formula  space group  case  theory  surface energy [J/m2]
(0 1 0)-oriented Sc3IrZn2 surface  Cmmm  -  ML-r²SCAN  1.45
(0 2 3)-oriented V3In3As2PO3 surface  Cmm2  -  ML-r2SCAN+rVV10  0.79
(0 1 1)-oriented Ti3Cu2AgIr2 surface  Imma  -  ML-r²SCAN  1.93
(3 0 -2)-oriented Mg2In2Se5 surface  C2  -  ML-r²SCAN  0.48
AgCd2AlS4  I-42m  (110) surface  ML-r2SCAN+rVV10  0.64
(1 0 0)-oriented ordered IrGe0.5Si0.5 surface  P21/m  -  ML-r²SCAN  1.80
CaSnO2(C2O4)  Cmmm  (1 3 1) facet  ML-r²SCAN  0.25
(1 0 0)-oriented ordered PtAs0.25Sb0.75 surface  Imm2  -  ML-r²SCAN  0.71
(0 0 1)-oriented Hf7Zn surface  Pmm2  -  ML-r²SCAN  1.84
(1 0 3)-oriented Sr2Eu2In2N surface  I41/amd  -  ML-r²SCAN  0.71
Ge2SeS2  R-3m  (0001) surface  ML-r2SCAN+rVV10  0.16
(0001)-oriented La2NiMnO6 surface  R-3  -  ML-r2SCAN+U  1.51
(1 0 1)-oriented Ba3SrPd4O12 surface  P4/mmm  -  ML-r²SCAN  0.93
(0 0 1)-oriented Cu6AuO8 surface  P2/m  -  ML-r²SCAN  0.53
Sr2Cl3F13  P-1  (1-22) surface  ML-r²SCAN  0.17
Hf2Mg2ZrO8  P1  (011) surface  ML-r²SCAN  1.39